A fitted model's guesses.

ML-r²SCAN+rVV10 with HSE06 band edges gives a Fe-on-Sn substitution (Fe_{Sn}) in monoclinic Ag2CdS4Sn [Pc, No. 7] (remark: further charges may be stable) a transition level ε(0/-1) measured down from the CBM of 1.15 eV.
ML-r²SCAN with HSE06 band edges predicts that a Li-on-Sr substitution (Li_{Sr}) in monoclinic CaO6Sr2W [P21/c, No. 14] (remark: further charges may be stable) has a transition level ε(0/-1) measured down from the CBM of 3.39 eV.
ML-HSE06 hybrid DFT predicts that a P-on-Al substitution (P_{Al}) in orthorhombic AlO4RbSi [Pna21, No. 33] (remark: further charges may be stable) has a transition level ε(0/-1) measured down from the CBM of 0.34 eV.
ML-r²SCAN with HSE06 band edges predicts that a S-on-F substitution (S_{F}) in monoclinic F7SrTa [P21/m, No. 11] (remark: further charges may be stable) has a transition level ε(0/-1) measured down from the CBM of 2.96 eV.
ML-r²SCAN with HSE06 band edges predicts that W on Y's site in YB3O6 [Ibam] (remark: further charges may be stable) has a transition level ε(0/-1) measured down from the CBM of 1.76 eV.
ML-r²SCAN+rVV10 with HSE06 band edges predicts that a Mg-on-In substitution (Mg_{In}) in hexagonal indium arsenide (InAs) [P63mc, No. 186] (remark: further charges may be stable) has a transition level ε(0/-1) measured down from the CBM of 0.42 eV.
ML-r²SCAN with HSE06 band edges gives a Hf vacancy (V_{Hf}) in monoclinic Cr2HfS8 [C2/c, No. 15] (remark: further charges may be stable) a transition level ε(0/-1) measured down from the CBM of 0.67 eV.
ML-DD-RSH-CAM gives a Sn-on-Sb substitution (Sn_{Sb}) in triclinic antimony selenide (Sb2Se3) [P-1, No. 2] (remark: further charges may be stable) a transition level ε(0/-1) measured down from the CBM of 1.21 eV.
ML-r²SCAN with HSE06 band edges predicts that an As-on-S substitution (As_{S}) in tetragonal Ag2GeMgS4 [I-4, No. 82] (remark: further charges may be stable) has a transition level ε(0/-1) measured down from the CBM of 0.97 eV.
ML-HSE06 hybrid DFT predicts that a Mn-on-Sr substitution (Mn_{Sr}) in monoclinic B2Se4Sr [Cc, No. 9] (remark: further charges may be stable) has a transition level ε(0/-1) measured down from the CBM of 0.79 eV.
ML-r²SCAN with HSE06 band edges gives a Co-on-Mg substitution (Co_{Mg}) in tetragonal BaMgS2 [I-42d, No. 122] (remark: further charges may be stable) a transition level ε(0/-1) measured down from the CBM of 0.78 eV.
ML-HSE06 hybrid DFT predicts that Li on Ra's site in RaAgSF [P4/nmm] (remark: further charges may be stable) has a transition level ε(0/-1) measured down from the CBM of 2.30 eV.
ML-r²SCAN with HSE06 band edges predicts that a Ge vacancy (V_{Ge}) in monoclinic GeO4Ti [Cm, No. 8] (remark: further charges may be stable) has a transition level ε(0/-1) measured down from the CBM of 2.54 eV.
ML-r²SCAN+rVV10 with HSE06 band edges gives a Ni-on-Al substitution (Ni_{Al}) in rhombohedral Al3As5Ba3 [R-3c, No. 167] (remark: further charges may be stable) a transition level ε(0/-1) measured down from the CBM of 1.57 eV.
ML-r²SCAN+rVV10 with HSE06 band edges predicts that a Co-on-As substitution (Co_{As}) in tetragonal As2MgSn [I-42d, No. 122] (remark: further charges may be stable) has a transition level ε(0/-1) measured down from the CBM of 0.73 eV.
ML-HSE06 hybrid DFT predicts that a Zn vacancy (V_{Zn}) in monoclinic InSTeZn [Cc, No. 9] (remark: further charges may be stable) has a transition level ε(0/-1) measured down from the CBM of 1.12 eV.